| formula | space group | system | method | remark | result |
|---|---|---|---|---|---|
| amorphous Sb6S53Te41 | - | - | ML-r2SCAN+rVV10 | a learned potential made the glass | average coordination number 2.2 |
| Cr$_3$InZn$_2$Se$_8$ | R$\bar{3}$m | - | ML-HSE06 | - | ferromagnetic stabilization energy relative to the lowest competing magnetic order -5 meV per magnetic atom |
| AlPdY$_2$ | Amm2 | - | ML-r²SCAN | - | reflectance at the local minimum of the reflection spectrum 40.9 % |
| ScHfIrCu | F-43m | - | ML-r²SCAN | - | bulk modulus (K) 157 GPa |
| Si3B3AsP2C3 | P-4m2 | - | ML-r²SCAN | - | elastic constant C$_{44}$ 171.0 GPa |
| LaCa$_3$P$_3$ | P2$_1$3 | - | ML-r2SCAN + spin-orbit coupling | - | VB spin splitting 0.01 meV |
| CdBSbTe | R3m | substitutional Si impurity at the B site ($\mathrm{Si_{B}}$), in the growth regime where the defect forms most readily | ML-r2SCAN+rVV10 with HSE06 band edges | further charges may be stable | defect formation energy at the valence band maximum (q = -1) 2.80 eV |
| SrSO4 | Pn-3 | F on O's site | ML-r2SCAN with HSE06 band edges | further charges may be stable | (0/-) defect level below the bottom of the conduction band 4.22 eV |
| Rh5Te | P4/mmm | - | ML-r²SCAN | - | elastic anisotropy index Aᵁ 0.79 |
| Pm-3m KHgF3(100) on Fm-3m Na2Te(111) | - | - | ML-r2SCAN+rVV10 | - | interfacial dipole shift 1.10 eV |
| PtMn$_2$Mg$_{45}$Y$_3$Sr$_4$ | C2/m | - | ML-r²SCAN | - | ε$_2$ at 3 eV excluding the intraband (Drude) term 6.71 |
| AuY$_8$Ge$_3$Te$_4$ | R$\bar{3}$m | - | ML-r2SCAN+rVV10 | - | wavelength of the reflectance dip 530 nm |